Estimates, from a fitted model

# ML-estimated band gap energy [eV]; ML-estimated highest phonon frequency [cm-1]; ML-estimated thermal conductivity [W/(m K)]; ML-estimated Debye temperature [K]
Cs3InSe3: 2.8 210 0.51 120
Pb0.67Bi0.22Ti0.02Zr0.98O3: 3.3 760 1.31 350
Cs3GaHg5S8: 2.2 390 0.374 140
Na2SiTeO6: 4.5 900 3.53 520
Cs3SmP2: 1.3 260 0.73 130
Al0.8In0.2As: 2.2 370 12.4 350
Rb2Ge3NiS8: 2.3 470 1.06 220
AsCrO3: 2.3 800 4.18 450
Se2Tl0.85Na0.15Yb: 1.2 190 0.81 170
Ga4Cu2O7: 2.6 720 5.2 500
KSbPdSe3: 1.2 260 0.96 160
CdSr0.03B0.97F5: 7.4 1100 1.66 260
PbTe0.4675As0.0825Se0.35S0.1: 0.33 90 0.77 170
Bi1.97Fe0.03GdO4Cl: 2.3 540 1.88 280
CsSi5BO12: 7.7 1300 2.38 560
monoclinic Ba7.6Sr0.4Al2IrO14 (No. 12): 0.9 770 1.58 320
Al0.86Yb0.14N: 3.6 860 10.7 730
HoZnGa3AgP5: 1.3 380 2.24 340
orthorhombic CsLu(SeO4)2 (No. 60): 4.8 990 1.82 240
Cu2IrO2: 0.73 600 6.0 260
InGaS2.91Te0.09: 2.7 400 1.25 250
AlB2H3S3: 4.2 2900 4.34 310
Fe0.32Tb0.68VO4: 2.1 900 3.05 420
CuCo0.8Ni0.2O2: 1.5 620 5.1 380